| Compound | Space group | System | Functional | Remark | Result |
|---|---|---|---|---|---|
| SrZnAsF | P4/nmm | vacant F site (VF) | ML-r2SCAN with HSE06 band edges | further charges may be stable | trap level Et − Ev (+/0) 1.4 eV |
| NaSb₀.₇₅Ta₀.₂₅O₃/AgTaO₃ heterojunction on a (001) BaHf₀.₇₅Ti₀.₂₅O₃ substrate | - | - | an ML model of a dielectric-dependent hybrid with spin–orbit coupling | this method failed a lab check | electron barrier from NaTa₀.₂₅Sb₀.₇₅O₃ into AgTaO₃ 0.8 eV |